Estimated by a model fitted to DFT

Formula  Functional  Remark  Ideal work of separation [J/m2]
cubic LuPd (110) on cubic Cu3Au (110)  ML-r2SCAN+rVV10  -  3
Hf (0001)/Mo2N (101)  ML-r2SCAN+rVV10  this method has passed no lab check, and failed one on pairs that react  4.8
cubic LaCd (100) on tetragonal PrOCl (001)  ML-r2SCAN+rVV10  this method failed a lab check: work of separation  0.9
CsCl-type NdZn (110) on tetragonal TaO2 (100)  ML-r2SCAN+rVV10  -  1.76
cubic SrMg (100) on monoclinic MoO2 (010)  ML-r2SCAN+rVV10  -  2.37
Al (111)/Sc-ended ScB2 (11−21)  ML-r2SCAN+rVV10  this method has passed no lab check, and failed one on pairs that react  1.97
hexagonal ZnO (0001)B on orthorhombic LaInO3 (110)  ML-r2SCAN+rVV10  -  1.45
CrB-type NiB (110) on orthorhombic CoB (210)  ML-r2SCAN+rVV10  -  3.6
α-Al (111) on cubic YMg (100)  ML-r2SCAN+rVV10  -  2.41
hexagonal NbB2 (0001) on SnSe (100) (Pnma)  ML-r2SCAN+rVV10  this method failed a lab check: work of separation  2.39
cubic Laves phase ZrW2 (111) on rhombohedral MgB9N (0001)  ML-r2SCAN+rVV10  this method failed a lab check: work of separation  6.1
cubic LaMg2 (100) on cubic LaS (100)  ML-r2SCAN+rVV10  -  0.98
Pnma Bi2S3(100) on I-42d AgInS2(110)  ML-r2SCAN+rVV10  -  0.41
tetragonal CuAl2 (101) on tetragonal LaCuOS (102)  ML-r2SCAN+rVV10  this method failed a lab check: work of separation  1.24
orthorhombic NiSi (111) on tetragonal CoGa3 (100)  ML-r2SCAN+rVV10  -  2.79
P4/mmm FePd(001) on P63/mmc LaSeF(10-10)  ML-r2SCAN+rVV10  this method failed a lab check: work of separation  1.25